- (001)-oriented BaCu2S4Sn surface (C2221, orthorhombic), from the bulk band edges: ML-HSE06 ionization energy 3.84 eV
- (100)-oriented Cr2F6Li surface (P42nm, tetragonal), from the bulk band edges: ML-r2SCAN+U ionization energy 5.65 eV
- (100)-oriented GePd3S4 surface (P42/m, tetragonal), from the bulk band edges: ML-HSE06 ionization energy 6.12 eV
- (010)-oriented CsNpTe3Zn surface (Cmcm, orthorhombic), from the bulk band edges: ML-r2SCAN+rVV10 ionization energy 2.61 eV